Machine-learning estimates for real and hypothetical materials (not first-principles results)

ML-r²SCAN+rVV10 and r²SCAN predicts that Y3NTe3 in P21/c has an E_b (hole polaron) of 31 meV.
ML-r2SCAN predicts that Ba4Pd3Ga in Pmm2 has a S-wave velocity V_S of 1.33 km s⁻¹.
ML-r2SCAN predicts that Ag3Sn in Fm-3m has a vibrational free energy F_vib at T = 200 K of -29.4 meV per atom.
ML-r²SCAN+rVV10 shifted to the HSE06 gap gives C10H16N6S in P-1 an Abbe's number of 17.6.